Properties predicted by machine learning for real and hypothetical materials (not first-principles results).

ML-r2SCAN+rVV10 with HSE06 band edges run on Y₂GeO₅(101̄) on a PbS(111) substrate finished: conduction-band edge of Y₂GeO₅ above that of PbS = 1.8 eV
ML-r2SCAN+rVV10 with HSE06 band edges run on Ca₃VN₃(001) on a MgGeAs₂(110) substrate finished: conduction-band edge of Ca₃VN₃ above that of MgGeAs₂ = 0.1 eV
ML-r2SCAN+rVV10 with HSE06 band edges run on AlInP₂(100) [zincblende (110)] on a cubic C(110) substrate, fit 2 finished: conduction-band edge of AlInP₂ above that of C = -3.2 eV
ML-r2SCAN+rVV10 with HSE06 band edges run on Pm-3m SrMnO3(100) on Fd-3m Ge(100) finished: conduction-band edge of SrMnO₃ above that of Ge = -0.5 eV
ML-r2SCAN+rVV10 with HSE06 band edges run on CdBr₂(0001) [4H polytype] on an InNbO₄(010) substrate finished: conduction-band edge of CdBr₂ above that of InNbO₄ = -1.2 eV
ML-r2SCAN+rVV10 with HSE06 band edges run on P42/ncm AuI(001) on I4/mmm SnF4(001) finished: conduction-band edge of AuI above that of SnF₄ = 2.0 eV
ML-r2SCAN+rVV10 with HSE06 band edges run on BaCu₂O₂(112) on a PbTi₃O₇(101) substrate finished: conduction-band edge of BaCu₂O₂ above that of PbTi₃O₇ = 0.5 eV
ML-r2SCAN+rVV10 with HSE06 band edges run on BaMg₂P₂(0001) on a RuS₂(100) substrate finished: conduction-band edge of BaMg₂P₂ above that of RuS₂ = 0.6 eV
ML-r2SCAN+rVV10 with HSE06 band edges run on cubic ZrO₂(111) on a ZnAs(001) substrate finished: conduction-band edge of ZrO₂ above that of ZnAs = 0.5 eV
ML-r2SCAN+rVV10 with HSE06 band edges run on SrCu₂O₂(100) on a VFeSb(110) substrate finished: conduction-band edge of SrCu₂O₂ above that of VFeSb = 0.7 eV
ML-r2SCAN+rVV10 with HSE06 band edges run on HgCdTe₂(100) [zincblende (110)] on an Y₆WO₁₂(011̄2) substrate finished: conduction-band edge of HgCdTe₂ above that of Y₆WO₁₂ = -1.7 eV
ML-r2SCAN+rVV10 with HSE06 band edges run on P63/mmc LiNbO2(0001) on R-3 Ba2BiSbO6(11-20) finished: conduction-band edge of LiNbO₂ above that of Ba₂BiSbO₆ = 1.9 eV
ML-r2SCAN+rVV10 with HSE06 band edges run on P4/nmm LaCuOSe(102) on Fm-3m Na2Se(110) finished: conduction-band edge of LaCuOSe above that of Na₂Se = 0.9 eV
ML-r2SCAN+rVV10 with HSE06 band edges run on Au₂O₃(110) on an InTaO₄(110) substrate finished: conduction-band edge of Au₂O₃ above that of InTaO₄ = -2.1 eV
ML-r2SCAN+rVV10 with HSE06 band edges run on P4bm Ba2TiSi2O8(100) on P21/c Pb2O3(10-1) finished: conduction-band edge of Ba₂TiSi₂O₈ above that of Pb₂O₃ = 2.3 eV
ML-r2SCAN+rVV10 with HSE06 band edges run on TiCoSb(100) on a Sr₂NI(101̄4) substrate finished: conduction-band edge of TiCoSb above that of Sr₂NI = -0.5 eV